Rough figures, taken from calculations and perturbed at random

{"compound": "m-HfO2", "system": "(Sr_Hf–Ta_Hf) defect complex", "method": "approximate HSE06", "remark": "the host may rearrange around Sr_Hf–Ta_Hf(+1); the host may rearrange around Sr_Hf(0)", "binding energy (Sr_Hf^{0} + Ta_Hf^{+1} -> (Sr_Hf–Ta_Hf)^{+1}, energy cost of separating the pair) [eV]": -0.25}
{"compound": "alpha-quartz SiO2", "space_group": "P3221", "system": "Sn on Si's site next to interstitial O", "method": "approximate HSE06", "remark": "the host may rearrange around Sn_Si–O_i(-1)", "binding energy (E_F at midgap, energy cost of separating the pair) [eV]": 0.66}
{"compound": "α-Al2O3", "system": "(Ca_Al–Cu_i) defect complex", "method": "approximate HSE06", "binding energy (Ca_Al^{0} + Cu_i^{+2} -> (Ca_Al–Cu_i)^{+2}, energy cost of separating the pair) [eV]": 1.27}